crystal & space group & method & remark & result \\
\hline
YAlO$_3$/SrHf$_x$Ti$_{1-x}$O$_3$ (x = 0.5) heterojunction (substrate: CaTi$_{0.75}$Ge$_{0.25}$O$_3$(001)) & - & an ML model of a dielectric-dependent hybrid+SOC & this method failed a lab check & band offset CBM(SrHf$_{0.5}$Ti$_{0.5}$O$_3$) − CBM(YAlO$_3$) -2.36 eV \\
SrSi/ZnO (0001) & - & ML-r²SCAN & - & interface energy per unit area -2.70 J/m2 \\
Ag$_4$Mg$_5$La(201) surface & P4/mmm, tetragonal & an ML model of the study of adsorption in HSE06 (starting from r2SCAN's structures) & - & HSE06-calculated hydrogen adsorption energy ΔE_H -0.63 eV \\
ZnSi$_2$ & P-3m1, trigonal & ML-r2SCAN, quasi-harmonic to first order & - & average linear CTE at room temperature (r2SCAN) 12.8 10⁻⁶/K \\